{"compound": "K2AgMnF8", "space_group": "Cmmm", "method": "ML-r2SCAN+U", "Curie–Weiss temperature [K]": -88}
{"compound": "CuGeMoO6", "space_group": "C2/c", "method": "ML-r2SCAN+U", "Curie–Weiss temperature [K]": -18}